Estimates, from a fitted model

Columns: ML-estimated lattice constant [Å]; ML-estimated formation enthalpy per atom [eV/atom]; ML-estimated elastic modulus [GPa]; ML-estimated atomic volume [Å³ per atom]
Li7.99O0.01N2Te (I41md), 6.93 -0.68 89 12.27
Ba3Cu10O17 (#166), 6.180 -1.2 95 13.12
Cd2Cl (Pa-3), 8.00 -0.58 30.5 24.6
La2Pr2In (#127), 6.55 -0.33 48.7 33.6
Te2PtO2 (P-3m1), 4.367 -0.70 83 18.42
AgGa3P2Te2 (#115), 4.113 -0.38 73 24.3
Sr(CoO)2 (#129), 3.871 -1.7 123 13.43
CaRuGe (P4/nmm), 4.239 -0.57 109 20.1